Machine-learning estimates, not calculations

{"formula": "Be(0001)/HfC(001) (rock salt type) stack", "xc": "ML-predicted r2SCAN+rVV10", "remark": "this method has passed no lab check, and failed one on pairs that react", "work of separation [J/m²]": 2.1}
{"formula": "I4/m Ti4O5(101) on P4/nmm HfSiS(001)", "xc": "ML-predicted r2SCAN+rVV10", "work of separation [J/m²]": 1.7}
{"formula": "CdO(100) covered by NaBr(100)", "xc": "ML-predicted r2SCAN+rVV10", "work of separation [J/m²]": 0.4}
{"formula": "Ca2PI(0001) covered by InP(111)B", "xc": "ML-predicted r2SCAN+rVV10", "work of separation [J/m²]": 0.3}
{"formula": "ZrSi2(021) covered by SrGa4(101)", "xc": "ML-predicted r2SCAN+rVV10", "work of separation [J/m²]": 1.8}
{"formula": "Pcca BiGaO3(010) on P2/c YTaO4(001)", "xc": "ML-predicted r2SCAN+rVV10", "work of separation [J/m²]": 0.4}
{"formula": "cubic GaN(110) covered by In(001)", "xc": "ML-predicted r2SCAN+rVV10", "remark": "this method failed a lab check: work of separation", "work of separation [J/m²]": 1.4}
{"formula": "Gd3NbO7(010) covered by Bi2Ru2O7(100)", "xc": "ML-predicted r2SCAN+rVV10", "remark": "this method failed a lab check: work of separation", "work of separation [J/m²]": 1.8}
{"formula": "LaCuOS(001) covered by cubic ZnS(110)", "xc": "ML-predicted r2SCAN+rVV10", "work of separation [J/m²]": 0.8}
{"formula": "RbBr(110) covered by Ba2ZrS4(001)", "xc": "ML-predicted r2SCAN+rVV10", "work of separation [J/m²]": 0.3}
{"formula": "InSe(0001) (P-6m2) covered by CaAgP(10-10)", "xc": "ML-predicted r2SCAN+rVV10", "work of separation [J/m²]": 0.6}
{"formula": "Sb2Se3(100) covered by HgF2(100)", "xc": "ML-predicted r2SCAN+rVV10", "work of separation [J/m²]": 0.9}